monolayer BiOBr on AuAl2(111) / ML-r²SCAN+rVV10 with HSE06 band edges (remark: this method failed a lab check) / electron barrier -0.49 eV